Machine-learning estimates, not calculations

alpha-Al2O3 (R-3c), complex formed by Te at the O position and a vacancy on the Al sublattice by surrogate HSE06 (remark: shallow levels aren't counted) -> (-1/-2) level relative to the valence band maximum 3.33 eV
monoclinic HfO2, complex formed by Cd at the Hf position and S at the O position by ML-estimated HSE06 (remark: shallow levels aren't counted) -> (0/-2) level relative to the valence band maximum 2.59 eV
α-quartz GeO2, complex formed by S at the O position and a N interstitial by ML-predicted HSE06 (remark: shallow levels aren't counted) -> (+2/+1) level relative to the valence band maximum 1.56 eV
ZnTe, complex formed by Cl at the Te position and Se at the Te position by ML-HSE06 (remark: shallow levels aren't counted) -> (+1/-1) level relative to the valence band maximum 1.76 eV
baddeleyite (ZrO2), complex formed by Al at the Zr position and W at the Zr position by ML-HSE06 (remark: shallow levels aren't counted) -> (-1/-2) level relative to the valence band maximum 4.97 eV
GaN, complex formed by Be at the Ga position and W at the Ga position by ML-HSE06 (remark: shallow levels aren't counted) -> (+2/+1) level relative to the valence band maximum 1.7 eV
ceria (CeO2) (Fm-3m), complex formed by Mg at the Ce position and Si at the O position by ML-HSE06 (remark: shallow levels aren't counted) -> (-3/-4) level relative to the valence band maximum 3.37 eV
rutile TiO2, complex formed by Zn at the Ti position and a Fe interstitial by ML-HSE06 (remark: shallow levels aren't counted) -> (-1/-2) level relative to the valence band maximum 3.31 eV
wurtzite AlN (P63mc), As on N's site next to Li on Al's site by surrogate HSE06 (remark: shallow levels aren't counted) -> (+2/+1) level relative to the valence band maximum 1.7 eV
hexagonal La2O3 (P-3m1), complex formed by Ca at the La position and a F interstitial by estimated HSE06 (remark: shallow levels aren't counted) -> (0/-1) level relative to the valence band maximum 1.15 eV
h-BN (P63/mmc), Si on B's site next to Sn on B's site by estimated HSE06 (remark: shallow levels aren't counted) -> (+1/0) level relative to the valence band maximum 2.38 eV
C (Fd-3m), Sn on C's site next to interstitial Cr by estimated HSE06 (remark: shallow levels aren't counted) -> (0/-1) level relative to the valence band maximum 4.54 eV
MgO, complex formed by B at the Mg position and a Li interstitial by ML-estimated HSE06 (remark: shallow levels aren't counted) -> (+2/+1) level relative to the valence band maximum 5.2 eV
4H-SiC, complex formed by Cd at the C position and O at the C position by ML-predicted HSE06 (remark: shallow levels aren't counted) -> (+2/+1) level relative to the valence band maximum 0.65 eV
2H-WS2, complex formed by Si at the S position and a C interstitial by ML-predicted HSE06 (remark: shallow levels aren't counted) -> (+2/+1) level relative to the valence band maximum 0.11 eV
alpha-quartz SiO2 (P3221), Nb on Si's site next to a vacancy of Si by ML-predicted HSE06 (remark: shallow levels aren't counted) -> (0/-1) level relative to the valence band maximum 3.97 eV
zinc-blende SiGe (F-43m), complex formed by P at the Si position and a Mn interstitial, chemically ordered alloy by surrogate HSE06 (remark: shallow levels aren't counted) -> (+1/0) level relative to the valence band maximum 0.84 eV
β-Ga2O3, complex formed by Cl at the O position and a vanadium interstitial by ML-HSE06 (remark: shallow levels aren't counted) -> (+2/+1) level relative to the valence band maximum 3.5 eV
bixbyite In2O3 (Ia-3), complex formed by S at the O position and a vacancy on the In sublattice by ML-estimated HSE06 (remark: shallow levels aren't counted) -> (+5/+3) level relative to the valence band maximum 1.4 eV
InP, complex formed by As at the In position and a vacancy on the In sublattice by ML-HSE06 (remark: shallow levels aren't counted) -> (+1/0) level relative to the valence band maximum 0.26 eV
HfZrO4 (Pc), complex formed by Ga at the Hf position and a Cr interstitial, chemically ordered alloy by surrogate HSE06 (remark: shallow levels aren't counted) -> (-2/-3) level relative to the valence band maximum 5.24 eV
cubic Y2O3 (Ia-3), Ge on Y's site next to Sc on Y's site by ML-HSE06 (remark: shallow levels aren't counted) -> (-1/-2) level relative to the valence band maximum 5.14 eV
CaF2 (Fm-3m), complex formed by P at the Ca position and the Ca self-interstitial by ML-predicted HSE06 (remark: shallow levels aren't counted) -> (0/-1) level relative to the valence band maximum 7.05 eV
cubic Sc2O3 (Ia-3), complex formed by Nb at the Sc position and a H interstitial by ML-estimated HSE06 (remark: shallow levels aren't counted) -> (0/-1) level relative to the valence band maximum 4.82 eV